* CInZr3 (Cmcm): ML-r2SCAN+rVV10 elastic shear modulus 81 GPa
* BaGdKO6W (F-43m): ML-r2SCAN meta-GGA elastic shear modulus 75 GPa
* CdGa4MnS8 (P-4): ML-r2SCAN meta-GGA elastic shear modulus 24.0 GPa
* MnPd9Sn2 (P4/mmm): ML-r2SCAN meta-GGA elastic shear modulus 51 GPa